Surrogate-model predictions

Crystal, Case, Theory, Remark, Transition level ε(3+/2+) measured from the VBM [eV]
4H-SiC, interstitial sodium atom next to a carbon monovacancy, ML-HSE06, shallow levels aren't counted, 0.85